Surrogate-model predictions

Compound & Method & Remark & Work of separation [J/m²] \\
\hline
orthorhombic perovskite SrRuO$_{3}$(010)/tetragonal NdOBr(001) & estimated r²SCAN+rVV10 & this method failed a lab check: work of separation & 0.65 \\
tetragonal CuAu(001)/α-BiNbO$_{4}$(010) & estimated r²SCAN+rVV10 & this method failed a lab check: work of separation & 1.23 \\
cubic TmAu(100)/monoclinic HfZrO$_{4}$(001) [ferroelectric hafnia (100)] & estimated r²SCAN+rVV10 & this method failed a lab check: work of separation & 2.69 \\
cubic ScPd$_{3}$(100)/tetragonal Sr$_{2}$ZnN$_{2}$(001) & estimated r²SCAN+rVV10 & this method failed a lab check: work of separation & 2.23 \\
orthorhombic YGe$_{3}$(010)/trigonal Ac$_{2}$O$_{3}$(01$\bar{1}$1) & estimated r²SCAN+rVV10 & this method failed a lab check: work of separation & 1.24 \\
tetragonal TaMoN(001)/PbFCl-type LaSF(001) & estimated r²SCAN+rVV10 & this method failed a lab check: work of separation & 0.81 \\
tetragonal TiSb$_{2}$(101)/tetragonal Ta$_{3}$B$_{2}$(110) & estimated r²SCAN+rVV10 & - & 3.52 \\
trigonal CaMg$_{2}$As$_{2}$(10$\bar{1}$1)/orthorhombic CsS(010) & estimated r²SCAN+rVV10 & - & 0.38 \\
fcc Pt(110)/cubic ScPd$_{3}$(111) & estimated r²SCAN+rVV10 & - & 3.81 \\
scheelite CaWO$_{4}$(001)/rhombohedral SnSb$_{2}$Te$_{4}$(0001) & estimated r²SCAN+rVV10 & - & 0.26 \\
hexagonal C(0001)/cubic Pd$_{3}$Sn(111) & estimated r²SCAN+rVV10 & - & 0.53 \\
α-W(100)/wurtz-kesterite Ag$_{2}$ZnSiS$_{4}$(010) & estimated r²SCAN+rVV10 & this method failed a lab check: work of separation & 2.42 \\
tetragonal HfO$_{2}$(100)/tetragonal K$_{2}$PdCl$_{4}$(201) & estimated r²SCAN+rVV10 & - & 0.56 \\
I41/amd Mo2N(001) on P6222 NbGe2(0001) & estimated r²SCAN+rVV10 & - & 3.47 \\
Ca(111)/BaF$_{2}$(111) stack & estimated r²SCAN+rVV10 & this method failed a lab check: a work of adhesion's change between two substrates & 0.5 \\
cubic AcH$_{2}$(110)/rhombohedral PdCoO$_{2}$(01$\bar{1}$2) & estimated r²SCAN+rVV10 & - & 2.16 \\
L21 Co$_{2}$MnAl(111)/cubic MgAg(100) & estimated r²SCAN+rVV10 & - & 3.06 \\
WC-type ZrTe(11$\bar{2}$0)/rutile RuO$_{2}$(110) & estimated r²SCAN+rVV10 & - & 3.77 \\
Ca(111) on VC(110) (rock salt structure) & estimated r²SCAN+rVV10 & this method has passed no lab check, and failed one on pairs that react & 3.17 \\
cubic TiIr$_{3}$(110)/orthorhombic Nb$_{2}$B$_{3}$(010) & estimated r²SCAN+rVV10 & - & 5.05 \\
CdSb-type ZnAs(001)/tetragonal ZnF$_{2}$(101) & estimated r²SCAN+rVV10 & - & 0.65 \\
rhombohedral Al$_{4}$C$_{3}$(0001)/palmierite-type Ba$_{3}$P$_{2}$O$_{8}$(0001) & estimated r²SCAN+rVV10 & - & 0.41 \\
cubic La(110)/cubic V$_{3}$Si(110) & estimated r²SCAN+rVV10 & - & 3.06 \\
CoAl(110)/InTaO$_{4}$(010) stack & estimated r²SCAN+rVV10 & this method failed a lab check: a work of adhesion's change between two substrates & 1.81 \\